ML-r2SCAN+rVV10 predicts that P-4m2 AlInAs2(001) [zincblende (100)] on Fm-3m CaO(100) (remark: this method failed a lab check) has a W<sub>sep</sub> of 0.72 J/m^2. ML-r2SCAN+rVV10 gives Mn<sub>2</sub>ZrSe<sub>4</sub> in C2/m, #12 an effective hole mass of 0.55 m₀. ML-r2SCAN+rVV10 predicts that a (1 1 -3) slab of AlHfO<sub>2</sub>(BO<sub>3</sub>) in C2/c, #15 has an E<sub>surf</sub> of 1.32 J/m^2. ML-r2SCAN+rVV10 with HSE06 band edges predicts that Fm-3m Pt(111) on Fm-3m MgS(100), fit 2 (remark: this method failed a lab check) has an E<sub>c</sub> − E<sub>F</sub> at the interface of 1.61 eV. ML-r2SCAN with HSE06's shift gives Al<sub>0.45</sub>Hf<sub>0.28</sub>Si<sub>0.27</sub>O<sub>1.775</sub> glass (remark: a learned potential made the glass; this method failed a lab check) an estimated Tauc optical gap of 6.02 eV. an ML model of the study of adsorption in HSE06 (starting from r2SCAN+rVV10's structures) predicts that a (1 1 0)-oriented Cu<sub>2</sub>ZnGeO<sub>4</sub> surface in I-42m, #121 has an O adsorption energy (HSE06) of 2.69 eV. ML-hybrid DFT (HSE06) predicts that amorphous As18S13Si11Te50Se8 (remark: a learned potential made the glass) has an estimated energy gap excluding band tails of 1.66 eV. ML-r2SCAN+rVV10 predicts that Zn<sub>2</sub>AuSbO<sub>6</sub> in P-1, #2 has an electron effective mass of 1.53 m₀. an ML model of a dielectric-dependent hybrid+SOC gives CaSnO3/Ba0.5Pb0.5TiO3 on SrTiO3(001) (remark: this method failed a lab check) a VBO (CaSnO<sub>3</sub> − Ba<sub>0.5</sub>Pb<sub>0.5</sub>TiO<sub>3</sub>) of -1.85 eV. ML-DFT (r2SCAN) gives a Vac<sub>Al</sub><sup>×</sup> center in Co<sub>2</sub>Al<sub>2</sub>Ge in P-3m1, #164 (Al-rich) a formation enthalpy of 2.64 eV. ML-DFT (PBEsol) predicts that the (110) surface of Mo3Co in Pm-3n has an E<sub>vac</sub> − E<sub>F</sub> of 4.41 eV. ML-r2SCAN with hybrid band edges predicts that Tb<sub>2</sub>O<sub>3</sub> on top of 3C-SiC (remark: a learned potential made the glass; this method failed a lab check; 4f levels left out) has a ΔE<sub>c</sub> (Tb<sub>2</sub>O<sub>3</sub> relative to 3C-SiC) of 2.57 eV.